tetragonal Mg2CuGeSe4 (I-42m, No. 121), (101) face
functional: ML-r²SCAN+rVV10
specific surface energy: 0.42 J/m2

amorphous Sb30Sn26Si24Mg20 oxide
functional: ML-r²SCAN+rVV10
remark: a learned potential made the glass
modulus of elasticity: 96 GPa

In0.1875Ga0.8125As0.625Sb0.375–AlAs heterointerface, pseudomorphic on InP(001)
functional: ML-HSE06+SOC
remark: this method failed a lab check
VBM of In0.1875Ga0.8125As0.625Sb0.375 relative to AlAs: 0.79 eV

TeSeO4 (Pmc21)
functional: ML-r2SCAN
electronic dielectric permittivity εel (r2SCAN meta-GGA): 4.40

hexagonal Mg15BeCu2Ge9 (P63/mcm, No. 193)
functional: ML-r2SCAN
predicted energy gap: 0.00 eV

Be2TeSe (P-4m2)
functional: ML-HSE06 with spin-orbit coupling where it matters, over all directions
electron band mass: 0.34 m₀

amorphous Ti-Sr-Nb-O (cation ratio Ti:Sr:Nb = 72:16:12)
functional: ML-r²SCAN+rVV10
remark: a learned potential made the glass
density (d): 4.16 g cm⁻³

amorphous Zr/In/Zn-doped Al2O3 (8 cation % Zr, 6 cation % In and 3 cation % Zn)
functional: ML-r²SCAN+rVV10
remark: a learned potential made the glass
modulus of elasticity: 153 GPa

Cd(0001)/Ni2B(101) interface
functional: ML-r²SCAN+rVV10
remark: this method failed a lab check
work of separation W_sep: 2.45 J/m2

monoclinic Ag2CdSnTe4 (P2/m, No. 10)
functional: ML-r2SCAN
modulus of rigidity: 18.8 GPa

ZrNi on Si(001), with segregated Sr
functional: ML-r2SCAN
interfacial energy per unit area (γ_int): -0.19 J/m2

tetragonal Ce2O2ClBr (P4mm, No. 99)
functional: ML-r²SCAN+U
electron band mass: 1.53 m₀